Machine-learning estimates, not calculations

surrogate r²SCAN+rVV10 predicts that an Al$_5$C$_3$N(0001)/barium molybdate (001) junction has a work of separation of 0.8 J/m².
surrogate r²SCAN+rVV10 gives a TiAlN$_2$(110) [rock salt (100)]/indium phosphide (100) junction (remark: this method failed a lab check: work of separation) a work of separation of 1.2 J/m².
surrogate r²SCAN+rVV10 predicts that a protactinium(110)/nickel fluoride (100) junction (remark: this method failed a lab check: work of separation) has a work of separation of 1.3 J/m².
surrogate r²SCAN+rVV10 gives a dimolybdenum carbide (010)/iridium(111) junction a work of separation of 5.4 J/m².
surrogate r²SCAN+rVV10 gives copper(111) in contact with β-silicon nitride-type silicon nitride (0001) (remark: this method failed its lab check) a work of separation of 1.5 J/m².
surrogate r²SCAN+rVV10 predicts that a Ni$_5$Ge$_3$(110)/manganese arsenide (10-10) junction has a work of separation of 2.1 J/m².
surrogate r²SCAN+rVV10 predicts that a lanthanum zirconate (110)/HfPdSn(110) junction has a work of separation of 1.3 J/m².
surrogate r²SCAN+rVV10 predicts that P63/mmc La(0001) on Cmcm La3TaO7(110) (remark: this method failed a lab check: work of separation) has a work of separation of 1.4 J/m².
surrogate r²SCAN+rVV10 predicts that a Co$_2$MnGa(110)/tin(100) junction has a work of separation of 2.3 J/m².
surrogate r²SCAN+rVV10 predicts that a Ho$_2$O$_2$Se(0001)/rhombohedral molybdenum disulfide (0001) junction has a work of separation of 0.4 J/m².
surrogate r²SCAN+rVV10 predicts that Pca21 ZrO2(100) on P-421m AgYTe2(001) has a work of separation of 0.7 J/m².
surrogate r²SCAN+rVV10 predicts that a hexagonal niobium nitride (10-10)/thulium(10-10) junction has a work of separation of 3.5 J/m².
surrogate r²SCAN+rVV10 predicts that a silver thioarsenite (11-20)/magnesium hydride (110) junction has a work of separation of 0.9 J/m².
surrogate r²SCAN+rVV10 gives a CoPt(100)/zirconium diboride (11-20) junction a work of separation of 4.9 J/m².
surrogate r²SCAN+rVV10 predicts that a HoTl(111)/BaAg$_2$(011) junction has a work of separation of 1.4 J/m².
surrogate r²SCAN+rVV10 predicts that a Ti$_2$InN(0001)/KNdS$_2$(0001) junction (remark: this method failed a lab check: work of separation) has a work of separation of 0.5 J/m².
surrogate r²SCAN+rVV10 gives CuZn(110) on Bi2O3(010) (bismite structure) (remark: this method failed a lab check: a work of adhesion's change between two substrates) a work of separation of 0.6 J/m².
surrogate r²SCAN+rVV10 gives a bismuth ruthenate (100)/ruthenium dioxide (110) junction a work of separation of 1.6 J/m².
surrogate r²SCAN+rVV10 predicts that a Pd$_3$B(110)/Mo$_2$GaC(10-12) junction has a work of separation of 3.3 J/m².
surrogate r²SCAN+rVV10 gives Pm-3m CuAu3(110) on Pnma ScAlO3(100) (remark: this method failed a lab check: work of separation) a work of separation of 1.2 J/m².
surrogate r²SCAN+rVV10 predicts that a technetium(0001)/lead selenide (111) junction (remark: this method failed a lab check: work of separation) has a work of separation of 1.3 J/m².
surrogate r²SCAN+rVV10 predicts that a VTc(100)/pentatungsten trisilicide (100) junction has a work of separation of 3.9 J/m².
surrogate r²SCAN+rVV10 predicts that a Nb$_3$Te(100)/Ca$_3$BN$_3$(110) junction (remark: this method failed a lab check: work of separation) has a work of separation of 2.1 J/m².
surrogate r²SCAN+rVV10 predicts that a CdZnTe$_2$(100) [zincblende (110)]/copper aluminum disulfide (110) junction has a work of separation of 0.3 J/m².